Machine-learning estimates, not calculations

When a film of rhodium(111) on B-ended aluminium diboride-type magnesium diboride (0001) is calculated with ML-predicted r²SCAN+rVV10 (remark: this method has passed no lab check, and failed one on pairs that react), the ideal work of separation (W_sep) is 5.35 J/m2. We ran ML-predicted r²SCAN+rVV10 on P6/mmm TaB2(10-12) on P4/mbm Ta3B2(100) and found that its separation work is 4.71 J/m2. We ran ML-predicted r²SCAN+rVV10 on the P4/mmm iron platinum (100)/I-42d copper gallium diselenide (110) interface (remark: this method failed a lab check: work of separation) and found that its separation work is 1.72 J/m2. We ran ML-predicted r²SCAN+rVV10 on the P6/mmm NdGa2(0001)/Fddd titanium digermanide (010) interface and found that its separation work is 2.42 J/m2. When a film of rhodium(111) on MnP-type palladium monosilicide (111) is calculated with ML-predicted r²SCAN+rVV10 (remark: this method has passed no lab check, and failed one on pairs that react), the ideal work of separation (W_sep) is 3.97 J/m2. We ran ML-predicted r²SCAN+rVV10 on the P4_2/mnm CoGa3(111)/Fm-3m LaMg3(111) interface and found that its separation work is 2.66 J/m2. When R-3 MgTiO3(0001) on Pnma MgB4(100) is calculated with ML-predicted r²SCAN+rVV10, the separation work is 1.41 J/m2. We ran ML-predicted r²SCAN+rVV10 on the Im-3m tungsten(110)/Fm-3m lutetium monosulfide (100) interface and found that its separation work is 2.33 J/m2. We ran ML-predicted r²SCAN+rVV10 on the Fm-3m aluminum(100)/I-42d zinc tin antimonide (100) interface (remark: this method failed a lab check: work of separation) and found that its separation work is 0.93 J/m2. When the P6/mmm LaZn5(0001)/C2/c tin niobate (100) interface is calculated with ML-predicted r²SCAN+rVV10 (remark: this method failed a lab check: work of separation), the separation work is 1.27 J/m2. We ran ML-predicted r²SCAN+rVV10 on Cu3Au(111) on LiYF4(112) (scheelite structure) (remark: this method failed a lab check: a work of adhesion's change between two substrates) and found that its ideal work of separation (W_sep) is 0.42 J/m2. When I4/mcm V5Si3(100) on P42/mnm NiF2(100) is calculated with ML-predicted r²SCAN+rVV10 (remark: this method failed a lab check: work of separation), the separation work is 1.45 J/m2. We ran ML-predicted r²SCAN+rVV10 on the P6_3/mmc hafnium(10-10)/Cmcm tantalum monoboride (010) interface and found that its separation work is 5.28 J/m2. When the Fm-3m nickel disilicide (111)/C2/m indium germanate (010) interface is calculated with ML-predicted r²SCAN+rVV10 (remark: this method failed a lab check: work of separation), the separation work is 1.96 J/m2. We ran ML-predicted r²SCAN+rVV10 on the I-43d Cu15Si4(100)/Pnma SrCaGe(100) interface (remark: this method failed a lab check: work of separation) and found that its separation work is 1.69 J/m2. We ran ML-predicted r²SCAN+rVV10 on the C2/m Pt3Si(110)/P-3m1 silver subfluoride (10-10) interface and found that its separation work is 2.04 J/m2. When the P-6m2 tungsten carbide (10-11)/Pm-3m TmIn3(110) interface is calculated with ML-predicted r²SCAN+rVV10, the separation work is 2.71 J/m2. When the P-3m1 GST(0001)/P6_3/mmc thallium indium disulfide (0001) interface is calculated with ML-predicted r²SCAN+rVV10, the separation work is 0.25 J/m2. We ran ML-predicted r²SCAN+rVV10 on I41/amd CaCrO4(101) on I41/amd Mg2NF(001) and found that its separation work is 1 J/m2. When the Fm-3m titanium carbide (100)/P4/mmm TiAlN2(110) [rock salt (100)] interface is calculated with ML-predicted r²SCAN+rVV10, the separation work is 4.02 J/m2. When the Fm-3m lead sulfide (100)/Fm-3m lithium fluoride (100) interface is calculated with ML-predicted r²SCAN+rVV10, the separation work is 0.3 J/m2. When the Pnma Ru2Si(001)/P6_3/mmc niobium gallium carbide (0001) interface is calculated with ML-predicted r²SCAN+rVV10, the separation work is 5.15 J/m2. We ran ML-predicted r²SCAN+rVV10 on Fd-3m ZrW2(110) on C2/c Y2MoO6(010) (remark: this method failed a lab check: work of separation) and found that its separation work is 2.9 J/m2. When P-6m2 LiPd(0001) on Pnma ZrGe(001) is calculated with ML-predicted r²SCAN+rVV10, the separation work is 2.61 J/m2.